{"formula": "a-Si0.82Y0.18OxNy (N/(N+O) = 0.31)", "xc": "ML-r2SCAN with HSE06's shift", "remark": "a learned potential made the glass; this method failed a lab check", "estimated Tauc gap [eV]": 5.11}
{"formula": "CaOsO3", "sg": "Pnma", "case": "interstitial O, in the growth that favours it most", "xc": "ML-r2SCAN with HSE06 band edges", "remark": "further charges may be stable", "formation energy with the Fermi level at midgap [eV]": 2.47}
{"formula": "Ra2ScTaO6", "sg": "Fm-3m", "xc": "ML-r²SCAN", "estimated energy band gap [eV]": 3.71}
{"formula": "K8 O12 Sn3 Zr1", "sg": "R32", "case": "at 300 K", "xc": "ML-r²SCAN", "lattice contribution to thermal conductivity in the isotopically pure limit [W/mK]": 1.75}